* YPd2Zn3 intermetallic [P6/mmm]: ML-r²SCAN imaginary part of the interband dielectric function at 3 eV 7.61
* zinc cadmium palladium carbide ZnCd2Pd9C3 [C2/c]: ML-r²SCAN imaginary part of the interband dielectric function at 3 eV 10.2
* YMg2Be9Ni24 intermetallic [Fmmm]: ML-r²SCAN imaginary part of the interband dielectric function at 3 eV 11.2
* Sr2In2Ga intermetallic [C2/m]: ML-r²SCAN imaginary part of the interband dielectric function at 3 eV 12.4
* Zn5Ru intermetallic [C2/m]: ML-r²SCAN imaginary part of the interband dielectric function at 3 eV 22.2
* La3Ir7Rh2 intermetallic [R-3m]: ML-r²SCAN imaginary part of the interband dielectric function at 3 eV 17.0
* SrAgAuIn intermetallic [R3m]: ML-r²SCAN imaginary part of the interband dielectric function at 3 eV 4.62
* dysprosium scandium phosphide DyScP2 [R-3m]: ML-r²SCAN imaginary part of the interband dielectric function at 3 eV 10.2